ML estimates (not calculations).

Calculations on amorphous As25Si23Te32S20 with ML-r²SCAN+D3 (remark: a learned potential made the glass) yield a formation energy E<sub>f</sub> of -0.11 eV atom⁻¹. With ML-r²SCAN+D3, we obtain for non-crystalline S<sub>70</sub>Se<sub>12</sub>Ge<sub>10</sub>As<sub>8</sub> (remark: a learned potential made the glass) a formation energy E<sub>f</sub> of -0.05 eV atom⁻¹. Calculations on amorphous Al68Ge24Sc8 oxide with ML-r2SCAN meta-GGA (remark: a learned potential made the glass) yield a formation energy E<sub>f</sub> of -2.90 eV atom⁻¹. Calculations on non-crystalline Si<sub>0.71</sub>Mg<sub>0.29</sub>O<sub>1.54</sub>N<sub>0.12</sub> with ML-r2SCAN meta-GGA (remark: a learned potential made the glass) yield a formation energy E<sub>f</sub> of -2.75 eV atom⁻¹. With ML-r²SCAN+D3, we obtain for non-crystalline Te<sub>50</sub>Si<sub>21</sub>As<sub>19</sub>Ga<sub>10</sub> (remark: a learned potential made the glass) a formation energy E<sub>f</sub> of -0.01 eV atom⁻¹. With ML-r2SCAN meta-GGA, we obtain for amorphous As33Ta32Y29Mg6 oxynitride with 31% N (remark: a learned potential made the glass) a formation energy E<sub>f</sub> of -2.30 eV atom⁻¹. With ML-r2SCAN meta-GGA, we obtain for non-crystalline Si<sub>0.69</sub>Sc<sub>0.2</sub>La<sub>0.11</sub>O<sub>1.19</sub>N<sub>0.44</sub> (remark: a learned potential made the glass) a formation energy E<sub>f</sub> of -2.60 eV atom⁻¹. Calculations on non-crystalline As<sub>64</sub>S<sub>19</sub>Se<sub>17</sub> with ML-r²SCAN+D3 (remark: a learned potential made the glass) yield a formation energy E<sub>f</sub> of 0.03 eV atom⁻¹. With ML-r²SCAN+D3, we obtain for non-crystalline Te<sub>57</sub>Ge<sub>23</sub>Ga<sub>13</sub>Se<sub>7</sub> (remark: a learned potential made the glass) a formation energy E<sub>f</sub> of -0.08 eV atom⁻¹. Calculations on non-crystalline Al<sub>2</sub>O<sub>3</sub>–SiO<sub>2</sub>–Y<sub>2</sub>O<sub>3</sub>–SrO (36.4 mol% Al<sub>2</sub>O<sub>3</sub>, 54.5 mol% SiO<sub>2</sub>, 3.5 mol% Y<sub>2</sub>O<sub>3</sub>, 5.6 mol% SrO) with ML-r2SCAN meta-GGA (remark: a learned potential made the glass) yield a formation energy E<sub>f</sub> of -3.09 eV atom⁻¹. Calculations on amorphous S22Ga10Ge12Te48Se8 with ML-r²SCAN+D3 (remark: a learned potential made the glass) yield a formation energy E<sub>f</sub> of -0.15 eV atom⁻¹. Calculations on non-crystalline Se<sub>44</sub>As<sub>28</sub>Sb<sub>20</sub>Ga<sub>8</sub> with ML-r²SCAN+D3 (remark: a learned potential made the glass) yield a formation energy E<sub>f</sub> of -0.14 eV atom⁻¹. Calculations on non-crystalline Se<sub>40</sub>As<sub>31</sub>Te<sub>20</sub>Si<sub>9</sub> with ML-r²SCAN+D3 (remark: a learned potential made the glass) yield a formation energy E<sub>f</sub> of -0.06 eV atom⁻¹. Calculations on non-crystalline Si<sub>0.43</sub>Al<sub>0.31</sub>Ti<sub>0.26</sub>O<sub>0.98</sub>N<sub>0.58</sub> with ML-r2SCAN meta-GGA (remark: a learned potential made the glass) yield a formation energy E<sub>f</sub> of -2.26 eV atom⁻¹. With ML-r2SCAN meta-GGA, we obtain for amorphous Ga75Sr18Al7 oxide (remark: a learned potential made the glass) a formation energy E<sub>f</sub> of -2.47 eV atom⁻¹. Calculations on amorphous Sb21Si4Se75 with ML-r²SCAN+D3 (remark: a learned potential made the glass) yield a formation energy E<sub>f</sub> of -0.09 eV atom⁻¹. Calculations on non-crystalline Te<sub>50</sub>Se<sub>26</sub>Sb<sub>24</sub> with ML-r²SCAN+D3 (remark: a learned potential made the glass) yield a formation energy E<sub>f</sub> of -0.02 eV atom⁻¹. With ML-r2SCAN meta-GGA, we obtain for non-crystalline Si<sub>0.42</sub>Sr<sub>0.36</sub>Ta<sub>0.22</sub>O<sub>0.93</sub>N<sub>0.55</sub> (remark: a learned potential made the glass) a formation energy E<sub>f</sub> of -2.36 eV atom⁻¹. Calculations on non-crystalline Si<sub>0.92</sub>Al<sub>0.08</sub>O<sub>1.06</sub>N<sub>0.6</sub> with ML-r2SCAN meta-GGA (remark: a learned potential made the glass) yield a formation energy E<sub>f</sub> of -2.15 eV atom⁻¹. With ML-r2SCAN meta-GGA, we obtain for amorphous Si44Sr31Mg25 oxide (remark: a learned potential made the glass) a formation energy E<sub>f</sub> of -3.09 eV atom⁻¹. Calculations on non-crystalline Al<sub>2</sub>O<sub>3</sub>–SiO<sub>2</sub>–Y<sub>2</sub>O<sub>3</sub> (27.6 mol% Al<sub>2</sub>O<sub>3</sub>, 50.7 mol% SiO<sub>2</sub>, 21.6 mol% Y<sub>2</sub>O<sub>3</sub>) with ML-r2SCAN meta-GGA (remark: a learned potential made the glass) yield a formation energy E<sub>f</sub> of -3.26 eV atom⁻¹. With ML-r2SCAN meta-GGA, we obtain for amorphous Si66Al34 oxynitride with 23% N (remark: a learned potential made the glass) a formation energy E<sub>f</sub> of -2.47 eV atom⁻¹. Calculations on non-crystalline SiO<sub>2</sub>–La<sub>2</sub>O<sub>3</sub>–Ta<sub>2</sub>O<sub>5</sub>–TiO<sub>2</sub> (54.8 mol% SiO<sub>2</sub>, 24 mol% La<sub>2</sub>O<sub>3</sub>, 13 mol% Ta<sub>2</sub>O<sub>5</sub>, 8.2 mol% TiO<sub>2</sub>) with ML-r2SCAN meta-GGA (remark: a learned potential made the glass) yield a formation energy E<sub>f</sub> of -3.25 eV atom⁻¹. With ML-r2SCAN meta-GGA, we obtain for amorphous Sc53Si41Sr6 oxide (remark: a learned potential made the glass) a formation energy E<sub>f</sub> of -3.34 eV atom⁻¹. With ML-r2SCAN meta-GGA, we obtain for non-crystalline SiO<sub>2</sub>-La<sub>2</sub>O<sub>3</sub>-TiO<sub>2</sub> (molar ratio 89.5:5.3:5.3) (remark: a learned potential made the glass) a formation energy E<sub>f</sub> of -3.01 eV atom⁻¹. With ML-r²SCAN+D3, we obtain for non-crystalline S<sub>72</sub>As<sub>17</sub>Te<sub>11</sub> (remark: a learned potential made the glass) a formation energy E<sub>f</sub> of 0.04 eV atom⁻¹. With ML-r²SCAN+D3, we obtain for non-crystalline Te<sub>66</sub>Si<sub>13</sub>Ga<sub>12</sub>Se<sub>9</sub> (remark: a learned potential made the glass) a formation energy E<sub>f</sub> of -0.09 eV atom⁻¹. Calculations on non-crystalline MgO–SiO<sub>2</sub>–Ta<sub>2</sub>O<sub>5</sub> (49.7 mol% MgO, 37.3 mol% SiO<sub>2</sub>, 13 mol% Ta<sub>2</sub>O<sub>5</sub>) with ML-r2SCAN meta-GGA (remark: a learned potential made the glass) yield a formation energy E<sub>f</sub> of -2.94 eV atom⁻¹. Calculations on non-crystalline SiO<sub>2</sub>–La<sub>2</sub>O<sub>3</sub>–Al<sub>2</sub>O<sub>3</sub> (66.7 mol% SiO<sub>2</sub>, 22 mol% La<sub>2</sub>O<sub>3</sub>, 11.3 mol% Al<sub>2</sub>O<sub>3</sub>) with ML-r2SCAN meta-GGA (remark: a learned potential made the glass) yield a formation energy E<sub>f</sub> of -3.25 eV atom⁻¹. With ML-r2SCAN meta-GGA, we obtain for non-crystalline Al<sub>2</sub>O<sub>3</sub>–MgO–SiO<sub>2</sub> (44.9 mol% Al<sub>2</sub>O<sub>3</sub>, 39.1 mol% MgO, 15.9 mol% SiO<sub>2</sub>) (remark: a learned potential made the glass) a formation energy E<sub>f</sub> of -3.04 eV atom⁻¹. Calculations on amorphous La51As49 oxide with ML-r2SCAN meta-GGA (remark: a learned potential made the glass) yield a formation energy E<sub>f</sub> of -2.83 eV atom⁻¹. Calculations on non-crystalline Si<sub>0.61</sub>Sc<sub>0.33</sub>La<sub>0.06</sub>O<sub>1.18</sub>N<sub>0.42</sub> with ML-r2SCAN meta-GGA (remark: a learned potential made the glass) yield a formation energy E<sub>f</sub> of -2.68 eV atom⁻¹.